Note: every value here is a machine-learned estimate of the named method's result; none was calculated or measured. Some random noise has been added.

The surrogate r2SCAN number for the relaxed work of separation of Zr-ended aluminium diboride-type ZrB2(0001) covered first with 1/3 ML of B and then with Ru(0001) (remark: not checked against measurements) is about 4.8 J/m2.
The value we adopt for the surrogate HSE06 binding energy (cost of moving the two defects far apart, all species neutral) of the first-neighbour pair formed by substitutional O on the C site and one As atom in place of a host C atom in diamond is 1.8 eV.
Here the relaxed separation energy per unit area for the Na(110)/fluorite-type SrF2(111) interface after the addition of 2.8 S atoms per square nanometre (remark: not checked against measurements) is given by surrogate r2SCAN as 0.76 J/m2.
For Co substituting for Ga adjacent to the Na_i defect in InGaAs2 (P-4m2), the surrogate HSE06 binding energy (cost of moving the two defects far apart, all species neutral) is 0.6 eV.
For Ni(001) in contact with baddeleyite-type HfO2(-111) across an interface containing 1/3 ML of H (remark: not checked against measurements), the surrogate r2SCAN work of separation (relaxed separated slabs minus the joined interface, per unit area, with the impurity on its preferred side) is 0.9 J/m².
The binding energy (separated minus paired, all defects neutral) obtained with surrogate HSE06 for the first-neighbour pair formed by a single H atom replacing Ge and Fe at an interstitial site in SiGe (F-43m) is about 3.12 eV.
The surrogate r2SCAN+rVV10 value of the relaxed work of separation (cost per unit area of detaching the film, with the impurity on the more favourable face) for Al(001) bonded to ZrO2(100) (polar orthorhombic hafnia structure) with a sheet density of 3.9e14 N atoms per cm² in between (remark: this method failed a lab check: a work of adhesion's change between two substrates) is 1.8 J/m².
